Rough figures, taken from calculations and perturbed at random

CuAu-I ordered InGaAs2 [P-4m2], Si_Ga-V_As pair, an ordered alloy by approximate HSE06 -> ε(+1/0) referenced to the valence band edge 0.64 eV
monoclinic ZrO2, F substituting for O paired with a H interstitial by approximate HSE06 (remark: at or just beyond a band edge in HSE06) -> 0/-2 ionization level above the VBM 4.86 eV
hexagonal La2O3, complex of substitutional N on the O site and Ge occupying one La site at nearest-neighbour separation by approximate HSE06 -> energy of the +3/+2 transition above the valence band top 1.81 eV
Hf0.5Zr0.5O2 in hafnia's polar orthorhombic form, with Hf and Zr in alternate (001) planes, C on the O sublattice directly beside a single Al atom replacing Hf by approximate HSE06 -> 0/-3 thermodynamic level (from VBM) 2.91 eV